Estimated by a model fitted to DFT

surrogate r²SCAN+rVV10 gives In(101) on top of BaSO$_4$(100) (remark: this method failed a lab check: a work of adhesion's change between two substrates) an interfacial cleavage energy of 0.4 J/m².
surrogate r²SCAN+rVV10 predicts that C2/m TiO(20-1) on Fm-3m VN(100) has a work of separation (WoS) of 3.36 J/m².
surrogate r²SCAN+rVV10 predicts that P63/mmc NiSb(10-10) on P4/mmm MnPd(001) has a work of separation (WoS) of 2.59 J/m².
surrogate r²SCAN+rVV10 predicts that a Ru(10-10) [P6$_3$/mmc]/NbGa$_3$(101) [I4/mmm] junction has a work of separation (WoS) of 4.3 J/m².